Estimated by a model fitted to DFT

ML-estimated r2SCAN+rVV10 run on P2_1/c Co2Al9(101)/I4/mmm MoSi2(101) finished: ideal work of separation (W_sep) = 3.5 J/m2
ML-estimated r2SCAN+rVV10 run on CoAl(110)/WO3(001) interface (remark: this method failed a lab check: a work of adhesion's change between two substrates) finished: separation work = 1.26 J/m2
ML-estimated r2SCAN+rVV10 run on Y(0001) on SnO(001) (litharge structure) (remark: this method failed a lab check: a work of adhesion's change between two substrates) finished: separation work = 1.08 J/m2
ML-estimated r2SCAN+rVV10 run on Pm-3m LaB6(111) on Pn-3m Cu2O(111) (remark: this method failed a lab check: work of separation) finished: ideal work of separation (W_sep) = 1.98 J/m2
ML-estimated r2SCAN+rVV10 run on P4_2/mnm RuO2(110)/C2/m Ga4GeO8(001) (remark: this method failed a lab check: work of separation) finished: ideal work of separation (W_sep) = 2.39 J/m2
ML-estimated r2SCAN+rVV10 run on P4/mmm FePt(100)/Ama2 Sr2GeSe4(100) (remark: this method failed a lab check: work of separation) finished: ideal work of separation (W_sep) = 1.4 J/m2
ML-estimated r2SCAN+rVV10 run on Pm-3m TbHg(111)/Pm-3m Cu3Au(100) finished: ideal work of separation (W_sep) = 2.65 J/m2
ML-estimated r2SCAN+rVV10 run on Ir(111)/TaN-ended ε-TaN-structured TaN(0001) interface (remark: this method has passed no lab check, and failed one on pairs that react) finished: separation work = 3.09 J/m2
ML-estimated r2SCAN+rVV10 run on I-42d ZnSnAs2(110) on Cc Cu2SiS3(010) finished: ideal work of separation (W_sep) = 0.49 J/m2
ML-estimated r2SCAN+rVV10 run on C2/m TiO(20-1)/Fm-3m PbS(100) (remark: this method failed a lab check: work of separation) finished: ideal work of separation (W_sep) = 1.53 J/m2
ML-estimated r2SCAN+rVV10 run on Pm-3m TiRe(110)/Pa-3 RuTe2(110) (remark: this method failed a lab check: work of separation) finished: ideal work of separation (W_sep) = 3.35 J/m2
ML-estimated r2SCAN+rVV10 run on Pm-3m TiTc(100)/P4/mbm Ta3B2(110) finished: ideal work of separation (W_sep) = 5.57 J/m2
ML-estimated r2SCAN+rVV10 run on Cu(001)/V2C(110) interface (remark: this method has passed no lab check, and failed one on pairs that react) finished: separation work = 3.52 J/m2
ML-estimated r2SCAN+rVV10 run on P-62m Pt2Ge(10-10) on P4/mbm Hf3Si2(100) finished: ideal work of separation (W_sep) = 5.28 J/m2
ML-estimated r2SCAN+rVV10 run on I4/mmm Hf3Te2(001)/P4/nmm CaHBr(001) (remark: this method failed a lab check: work of separation) finished: ideal work of separation (W_sep) = 0.3 J/m2
ML-estimated r2SCAN+rVV10 run on Fm-3m ZrC(100) on Pnma CaSnO3(100) (remark: this method failed a lab check: work of separation) finished: ideal work of separation (W_sep) = 1.75 J/m2
ML-estimated r2SCAN+rVV10 run on P6_3/mmc Ru(10-11)/P6_3/mmc Mg(0001) finished: ideal work of separation (W_sep) = 3.14 J/m2
ML-estimated r2SCAN+rVV10 run on Cmcm YGe(111)/P-3m1 Hf2N2S(01-11) (remark: this method failed a lab check: work of separation) finished: ideal work of separation (W_sep) = 1.2 J/m2
ML-estimated r2SCAN+rVV10 run on P6_3/mmc V2GaC(0001)/Im-3m K(100) finished: ideal work of separation (W_sep) = 0.89 J/m2
ML-estimated r2SCAN+rVV10 run on Immm V3B4(001) on Pm-3m ZrRu(100) finished: ideal work of separation (W_sep) = 5.24 J/m2
ML-estimated r2SCAN+rVV10 run on Fd-3m ZnRh2O4(100) on P4/nmm AcOBr(001) finished: ideal work of separation (W_sep) = 1.29 J/m2
ML-estimated r2SCAN+rVV10 run on Fd-3m ZrMo2(100)/P6_3/mmc AuSn(0001) finished: ideal work of separation (W_sep) = 3.65 J/m2
ML-estimated r2SCAN+rVV10 run on P6_3/mmc Er(10-10)/Pnma SrNbO3(010) finished: ideal work of separation (W_sep) = 2.81 J/m2
ML-estimated r2SCAN+rVV10 run on P2_1 HfZrO4(10-2) [ferroelectric hafnia (210)]/Pmc2_1 ScAlN2(100) [wurtzite (11-20)] finished: ideal work of separation (W_sep) = 1.97 J/m2